Au(Se) alloy at 600 K by ML-r2SCAN => free energy of segregation to grain boundaries -0.47 eV
Al(Mo) alloy at 800 K by ML-r2SCAN => free energy of segregation to grain boundaries -0.33 eV
Ti(Zr) alloy at 900 K by ML-r2SCAN => free energy of segregation to grain boundaries -0.16 eV
Ag(Zn) alloy at 400 K by ML-r2SCAN => free energy of segregation to grain boundaries -0.13 eV
Ru(Sn) alloy at 700 K by ML-r2SCAN => free energy of segregation to grain boundaries -0.69 eV
Al in W at 550 K by ML-r2SCAN => free energy of segregation to grain boundaries -0.56 eV
Ni in Ti at 400 K by ML-r2SCAN => free energy of segregation to grain boundaries -0.63 eV
Al in Pt at 400 K by ML-r2SCAN => free energy of segregation to grain boundaries -0.05 eV
Cu(Ca) alloy at 650 K by ML-r2SCAN => free energy of segregation to grain boundaries -1.36 eV
Cu(Se) alloy at 650 K by ML-r2SCAN => free energy of segregation to grain boundaries -0.81 eV
Ru(Ta) alloy at 600 K by ML-r2SCAN => free energy of segregation to grain boundaries -0.26 eV
Tl in Pt at 450 K by ML-r2SCAN => free energy of segregation to grain boundaries -0.48 eV
Al(F) alloy at 650 K by ML-r2SCAN => free energy of segregation to grain boundaries -0.74 eV
Ru(Pd) alloy at 750 K by ML-r2SCAN => free energy of segregation to grain boundaries -0.38 eV
W(Tl) alloy at 600 K by ML-r2SCAN => free energy of segregation to grain boundaries -1.89 eV
Br solute in hcp Co at 600 K by ML-r2SCAN => free energy of segregation to grain boundaries -1.11 eV